Al₄FeNaO₈ (R3, No. 146)
functional: ML-HSE06
predicted VBM–CBM gap: 4.1 eV

GaCl₂F (Immm, No. 71)
functional: ML-HSE06
predicted VBM–CBM gap: 5.2 eV

Ir₂SrSi₂ (I4/mmm, No. 139)
functional: ML-HSE06
predicted VBM–CBM gap: 0.0 eV

beta-BiKSe₂
functional: ML-GW (G0W0 from r²SCAN)
predicted VBM–CBM gap: 1.9 eV

Mn₄Sr₂Sb₂PN (P4̄m2, No. 115)
functional: ML-HSE06
predicted VBM–CBM gap: 0.5 eV

spinel Sc₂ZnTe₄
functional: ML-HSEsol
predicted VBM–CBM gap: 0.3 eV

Hg₆Ga₈Se₁₃S₂ (C2/c, No. 15)
functional: ML-HSE06
predicted VBM–CBM gap: 1.7 eV

Ra2Nb2O7 (Cmcm)
functional: ML-HSE06
predicted VBM–CBM gap: 3.9 eV

InTa4Te8 (P63/mmc)
functional: ML-HSE06
predicted VBM–CBM gap: 0.0 eV

NaBSe₄O₁₄ (P2₁/c, No. 14)
functional: ML-HSE06
predicted VBM–CBM gap: 5.1 eV

CaAcSbO (P4/nmm, No. 129)
functional: ML-HSE06
predicted VBM–CBM gap: 1.1 eV

Y₃BXe₃F₃₀ (P1̄, No. 2)
functional: ML-HSE06
predicted VBM–CBM gap: 4.6 eV

Th₃Rb₂Fr₆F₂₄ (P3, No. 143)
functional: ML-HSE06
predicted VBM–CBM gap: 2.1 eV

HfW7Si16O48 (R-3m)
functional: ML-HSE06
predicted VBM–CBM gap: 2.1 eV

MgCs₂Se₂ (Ibam, No. 72)
functional: ML-HSE06+D3
predicted VBM–CBM gap: 3.4 eV

CuZnSn2Sb4 (I-4)
functional: ML-HSE06+D3
predicted VBM–CBM gap: 0.0 eV

Na₄P₂Se₆·4H₂O (Pnnm, No. 58)
functional: ML-HSE06
predicted VBM–CBM gap: 2.7 eV

WZn₈Ge₇Sn₁₂P₄ (P1, No. 1)
functional: ML-HSE06
predicted VBM–CBM gap: 0.1 eV

MnK₂P₄O₁₂ (Pnma, No. 62)
functional: ML-HSE06
predicted VBM–CBM gap: 5.6 eV

Zr2Cd3 (I4/mmm)
functional: ML-HSE06
predicted VBM–CBM gap: 0.0 eV

InAgGe₂Se₆ (Cc, No. 9)
functional: ML-HSEsol
predicted VBM–CBM gap: 2.0 eV

Ga₄GeSb₂S (I4̄, No. 82)
functional: ML-G0W0 with spin-orbit coupling
predicted VBM–CBM gap: 0.8 eV

SbCrSiO₅ (Pbam, No. 55)
functional: ML-HSE06
predicted VBM–CBM gap: 3.4 eV

Rb₂Te₂O₇ (Fdd2, No. 43)
functional: ML-HSE06
predicted VBM–CBM gap: 3.1 eV